These calculated values have been blurred a little, so none is exact

m-HfO2, S_O-W_Hf complex | approximate HSE06 (remark: a level of S_O–W_Hf may be missing) | complex binding energy for total charge -1 0.99 eV
baddeleyite (ZrO2), empty O lattice site as a nearest neighbour of a vacant Zr site | approximate HSE06 (remark: the host may rearrange around v_O–v_Zr(0); the host may rearrange around v_Zr(-2); v_Zr can rearrange into a lower defect) | binding energy associated with v_O(+2) + v_Zr(-2) → v_O–v_Zr(0) 2.26 eV